Estimates from a network trained on simulations for materials that may not exist (not simulated directly):

When a Sr(001) coating on FeSi-structured RhSi(001) is calculated with ML-r2SCAN+rVV10 (remark: this method failed a lab check), the work of separation is 2.04 J/m².
When a CuZn(110) coating on β-YF3-structured YF3(111) is calculated with ML-r2SCAN+rVV10 (remark: this method failed a lab check), the work of separation is 0.49 J/m².
We ran ML-r2SCAN+rVV10 on a Cu3Au(111) coating on scheelite-structured CaMoO4(112) (remark: this method failed a lab check) and found that its work of separation is 0.64 J/m².
We ran ML-r2SCAN+rVV10 on Mo(110) on NiGe(210) (MnP structure) (remark: this method failed a lab check) and found that its work of separation is 3.52 J/m².
We ran ML-r2SCAN+rVV10 on an Al(111) coating on thortveitite-structured Sc2Si2O7(110) (remark: this method failed a lab check) and found that its work of separation is 0.68 J/m².
We ran ML-r2SCAN+rVV10 on a Ga(010) coating on Hf-terminated orthorhombic perovskite-structured SrHfO3(101) (remark: this method failed a lab check) and found that its work of separation is 1.09 J/m².
When a Cu(001) coating on SiO2(100) (rutile type) is calculated with ML-r2SCAN+rVV10 (remark: this method failed a lab check), the work of separation is 0.40 J/m².
When Co(0001) on MoN-ended MoN(11−20) (δ-MoN structure) is calculated with ML-r2SCAN+rVV10 (remark: this method failed a lab check), the work of separation is 3.61 J/m².